Output of a DFT surrogate (not calculations).

We ran an ML model of the study of adsorption in HSE06 (starting from r2SCAN+rVV10's structures) on a tetragonal ZnGeMoSe6(110) slab (P42nm) and found that its hybrid-DFT (HSE06) adsorption energy for *H is -0.05 eV.
When a LaRh2/ZnS(001) Schottky junction is calculated with ML-r2SCAN with HSE06 band edges (remark: this method failed a lab check), the Schottky barrier height for electrons is 0.84 eV.
We ran ML-r²SCAN on a hexagonal In5Ti3(0001) slab (P63/mcm) and found that its work function is 4.01 eV.
We ran ML-r²SCAN on tetragonal TiPt9In2 (P4/mmm) and found that its plasma energy ħω_p is 3.48 eV.
We ran ML-r²SCAN on a-Zr19.4Sr11.9Si6O62.7 (remark: a learned potential made the glass) and found that its static dielectric constant is 15.7.
When the InxGa1−xAs (x = 0.3125)/In0.875Al0.125As0.3125P0.6875 interface, strained to InP (001) is calculated with ML-HSE06 + SOC (remark: this method failed a lab check), the ΔE_c (In0.875Al0.125As0.3125P0.6875 relative to In0.3125Ga0.6875As) is 0.30 eV.
When trigonal ordered Sn0.75Si0.25O2 (P3221) is calculated with ML-r²SCAN, the r2SCAN electronic dielectric constant is 2.96.
We ran ML-r²SCAN on a crystalline HfTiN2 gate on SiO2 (remark: a learned potential made the glass) and found that its work of adhesion W_ad for rigid separation is 1.22 J/m2.
We ran ML-r²SCAN on a Ti3Pd5/SiGe(100) Schottky junction and found that its energy per unit interface area is 0.05 J/m2.
We ran ML-r2SCAN+rVV10 on triclinic Mo12H26Br2CaN6O8 (P-1) and found that its modulus of rigidity (G) is 15.9 GPa.
We ran ML-r²SCAN on a tetragonal SrTiRh(001) slab (P4/nmm) and found that its γ_surf is 0.30 J/m2.
We ran ML-r2SCAN+rVV10 with HSE06 band edges on Br on Se's site in Bi2Se3 (R-3m) (remark: further charges may be stable) and found that its trap level E_t − E_v (+/0) is 0.80 eV.
When triclinic Cs2BeSnTe4 (P-1) is calculated with ML-r2SCAN+rVV10 (remark: without LO-TO splitting), the maximum zone-center phonon frequency (no LO-TO splitting) is 452 cm^-1.
When a triclinic GeNb2Te4(011) slab (P-1) is calculated with ML-r2SCAN+rVV10, the γ_surf is 0.26 J/m2.
We ran ML-r2SCAN+rVV10 on a monoclinic TaNb2(40-1) slab (P21/m) and found that its work function is 4.62 eV.
When bilayer Sb2Se2S is calculated with ML-r2SCAN+rVV10 (remark: this method failed a lab check), the interfacial work of separation is 0.297 J/m2.